Estimated by a model fitted to DFT

A Fe atom occupying an Al site paired with a vacant O site in corundum (Al2O3) was studied in ML-HSE06 (remark: shallow levels aren't counted), where its +1/0 level relative to the VBM equals 3.71 eV.

Sr occupying one Zr site paired with the Ta_Zr substitutional defect at nearest-neighbour distance in monoclinic ZrO2 in P21/c was studied in ML-predicted HSE06 (remark: shallow levels aren't counted), where its transition level for -1/-2 relative to the VBM equals 4.95 eV.

Within ML-estimated HSE06, substitutional Nb on the Si site next to a single Ge atom replacing Si in β-Si3N4 is found to have a binding energy of the 0 complex of 0.07 eV.

As_int [0] in WSe2 (bulk 2H) was studied in ML-HSE06, where its energy barrier for diffusion (excluding formation) equals 0.89 eV.

The nearest-neighbour configuration of the Li-on-Si substitution and an interstitial K atom in α-quartz SiO2 in P3221 was studied in ML-predicted HSE06 (remark: shallow levels aren't counted), where its ε(+1/0) referenced to the valence band edge equals 1.19 eV.

P on F's site next to interstitial Co in fluorite CaF2 was studied in surrogate HSE06 (remark: shallow levels aren't counted), where its transition level above valence band (+4/+2) equals 2.73 eV.

The Zn_C–V_C complex in TiC (rock-salt) was studied in ML-predicted r2SCAN, where its migration energy equals 4.5 eV.

The Be_i-H_i pair in litharge-type SnO was studied in surrogate HSE06, where its neutral binding energy equals -0.08 eV.